formula, symmetry, method, result
YCr4C4, I4/m, ML-r2SCAN, elastic modulus c44 99.8 GPa
KAgZrF6, P312, ML-r2SCAN, energy of the next conduction band above the lowest one 1.37 eV